Surrogate-model predictions

- YF3 (space group Pnma), interstitial Cu diffusion, orthorhombic, charge +1: estimated HSE06 migration barrier 1.12 eV